formula; space group; theory; result
Ra₃Se₂S; Immm, #71; ML-r2SCAN+SOC; valence spin splitting coefficient α 0.0000 eV Å
AcPtGe₃; I4mm, #107; ML-GGA-PBEsol; net moment 0.000 μB per atom
FeCo₃Ni₃B₃; P6₃mc, #186; ML-GGA-PBEsol; density 8.26 g/cm³
Bi2Te2Se; R-3m; ML-r²SCAN; r2SCAN gap without the coupling 0.63 eV